At the ML-r2SCAN+rVV10 level, YIn$_3$P$_4$ (20$\bar{2}$3) (P6$_3$mc) shows a γ$_{surf}$ of 0.8 J m⁻².